Surrogate-model predictions

Compound; System; Method; Remark; -1/-2 level relative to the VBM [eV]
ferroelectric orthorhombic HfO2; nearest-neighbor pair of a vacancy on the Hf site and Sn in place of one Hf atom; ML-HSE06; shallow levels aren't counted; 1.84